Every entry in this file is a machine-learned estimate of what the listed functional would return, not a calculated or measured result. Some random noise has been added.

Evaluating the dopant segregation energy (positive if the dopant prefers the semiconductor interior to every interface site) for an interface between Pt (fcc) and Ge(110) containing Sn occupying one Ge site (remark: an idealized interface) with estimated r2SCAN gives about -0.06 eV.
Within estimated r2SCAN, the dopant segregation energy (best interface site relative to the semiconductor interior, negative if the interface is preferred) for the Ta2AlC/Si(001) heterointerface hosting As on a host lattice site (remark: an idealized interface) comes to about -0.8 eV.
The entry for Cr at an interstitial site sitting between the Y3Ge5 film and the Si(111) surface (remark: an idealized interface) records the estimated r2SCAN dopant segregation energy (positive if the dopant prefers the semiconductor interior to every interface site) as -0.8 eV.
The segregation energy obtained with estimated r2SCAN for a single Mn interstitial at the junction of SrGe and Si(110) (remark: an idealized interface) is -1.64 eV.
[estimated r2SCAN] The segregation energy per atom (most stable interface position minus a position inside the semiconductor) for one Ti atom in an interstitial position at the junction of amorphous HfTiO4 and Si(001) (remark: an idealized interface; a learned potential made the glass) is about -1.4 eV.
The table lists the estimated r2SCAN dopant segregation energy (positive if the dopant prefers the semiconductor interior to every interface site) for an interface between ScB2 and Ge(001) containing substitutional Mg on the Ge site (remark: an idealized interface) as about -2.23 eV.
